| Formula | Space group | System | Method | Remark | Result |
|---|---|---|---|---|---|
| amorphous InSbSe (atomic ratio In:Sb:Se = 3:11:86) | - | - | ML-r2SCAN+rVV10 | a learned potential made the glass | density 4.6 g/cm³ |
| K$_{6}$Na$_{3}$GaSb$_{4}$ (potassium sodium gallium antimonide) | No. 194 | Al-on-Sb substitution (Al$_{Sb}$) | ML-HSE | further charges may be stable | transition level above valence band (0/-1) 1.0 eV |
| amorphous Y–Hf–Zr–O–N (25.5 at.% Y, 14.2 at.% Hf, 2.1 at.% Zr, 32.6 at.% O and 25.6 at.% N) | - | - | ML-r2SCAN+rVV10 | a learned potential made the glass | formation energy -2.8 eV/atom |
| As$_{2}$Se$_{3}$ | No. 14 | neutral Se vacancy (V$_{Se}$), Se-rich | ML-r2SCAN+rVV10 | - | formation energy 1.1 eV |
| Hf$_{3}$Sc$_{2}$Al$_{2}$V$_{3}$O$_{12}$ | No. 7 | - | ML-r2SCAN+U | - | electron effective mass 2.7 electron masses |
| monolayer GaTe on RuO2(110) | - | - | ML-r2SCAN+rVV10 with HSE06 band edges | this method failed a lab check | electron barrier 1.4 eV |
| Sm$_{2}$TeO$_{6}$(010) surface | No. 19 | - | an ML model of the study of adsorption in HSE06+D4 (starting from r2SCAN's structures) | - | adsorption energy of H by HSE06+D4 -0.3 eV |
| SrCaSn$_{2}$O$_{6}$ (strontium calcium tin oxide) | No. 123 | - | ML-r²SCAN | - | electron effective mass 0.3 electron masses |
| K$_{2}$Sr$_{7}$Te$_{8}$ (potassium strontium telluride) | No. 164 | (01$\bar{1}$3) face | ML-r²SCAN | - | ionization energy 4.5 eV |
| intermetallic Y$_{3}$RuPt$_{2}$ | No. 65 | - | ML-r²SCAN | - | bulk modulus 121 GPa |
| Er3Si5 on AlN(10-10) | - | - | ML-r2SCAN with HSE06 band edges | this method failed a lab check; 4f levels left out | electron barrier 2.3 eV |
| monolayer ZrSe2 on NbC(100) | - | - | ML-r2SCAN+rVV10 with HSE06 band edges | this method failed a lab check | electron barrier 0.2 eV |
| amorphous AsTeSe (atomic ratio As:Te:Se = 6:49:45) | - | - | ML-r2SCAN with HSE06's shift | a learned potential made the glass; this method failed a lab check | predicted Tauc gap 0.7 eV |
| amorphous Ti4Te53Se43 | - | - | ML-r2SCAN+rVV10 | a learned potential made the glass | density 5.2 g/cm³ |
| YBiO$_{3}$ (yttrium bismuth oxide) | No. 62 | - | ML-PBEsol+U | - | static dielectric constant 29 |
| KPrS$_{2}$ (potassium praseodymium sulfide) | No. 166 | Pr self-interstitial (Pr$_{i}$), Δμ at the growth limit of lowest defect ΔH$_{f}$ | ML-r2SCAN+rVV10 with HSE06 band edges | further charges may be stable | formation energy with Fermi level in mid gap 1.0 eV |
| intermetallic Hf$_{3}$Mn$_{2}$Ru | No. 65 | - | ML-r²SCAN | - | shear modulus 75 GPa |
| La$_{2}$SnS$_{5}$ (lanthanum tin sulfide) | No. 40 | - | ML-r2SCAN+rVV10 | - | bulk modulus 61 GPa |
| TiN(001) on WO3(010) (monoclinic tungsten trioxide structure) | - | - | ML-r2SCAN+rVV10 | this method failed a lab check | work of separation 1.3 J/m² |
| Ca$_{2}$Hf$_{2}$Zr$_{3}$N$_{7}$ (calcium hafnium zirconium nitride) | No. 71 | neutral Ca vacancy (V$_{Ca}$), Ca-rich | ML-r²SCAN | - | formation energy 2.2 eV |
| Li$_{5}$MnN$_{4}$ (lithium manganese nitride) | No. 59 | (100) face | ML-r²SCAN | - | surface energy 0.8 J/m² |
| C$_{14}$H$_{6}$F$_{8}$Ge | No. 139 | - | ML-HSE | - | predicted band gap 4.0 eV |
| crystalline Nb$_{3}$HfC$_{4}$ gate on amorphous alumina | - | - | ML-r²SCAN | a learned potential made the glass; this method failed a lab check | effective work function 4.0 eV |
| Ti$_{2}$Cu$_{3}$B$_{2}$F$_{20}$ | No. 26 | - | ML-r2SCAN+U and HSE06 | - | static dielectric constant 5.9 |